crystal, space group, method, maximum local moment m_max [μB]
CrHg₁₂As₂₃, P1, ML-r²SCAN+rVV10, 3.18
MnCa₃O₅, Cmcm, ML-r²SCAN+U, 2.56
GdScMn₁₇C₂, Pm, ML-DFT (r2SCAN), 6.6
Fe₃Co₄Ag, P4/mbm, ML-DFT (r2SCAN), 3.06